AlCo3Pd2Cr2 (space group Cm, #8) / ML-DFT-r2SCAN / reflectivity for light of wavelength 650 nm: 59.8 %
HfGe (space group Cmcm) / ML-DFT-r2SCAN / reflectivity for light of wavelength 650 nm: 51.4 %
OsScP (space group P-62m, #189) / ML-DFT-r2SCAN / reflectivity for light of wavelength 650 nm: 44.6 %
ZnNiSr (space group Pnma, #62) / ML-DFT-r2SCAN / reflectivity for light of wavelength 650 nm: 59.0 %